Surrogate-model predictions

ML-predicted r2SCAN+rVV10 gives a film of tetragonal MnGa(001) on marcasite-type CuSe2(101) an interfacial work of separation of 3.01 J/m².
ML-predicted r2SCAN+rVV10 gives a film of monoclinic Ni3Sn4(100) on orthorhombic TlF(100) (remark: this method failed a lab check: work of separation) an interfacial work of separation of 0.8 J/m².